Surrogate-model predictions

β-Ga2O3, 1NN complex of the B-on-Ga substitution with the Nb-on-Ga substitution
functional: ML-estimated HSE06
binding energy (positive if they attract) (between neutral defects): 0.24 eV

4H-SiC, complex of O substituting for C and an interstitial Li atom at nearest-neighbour separation
functional: ML-predicted HSE06
E_B (neutral): 1.43 eV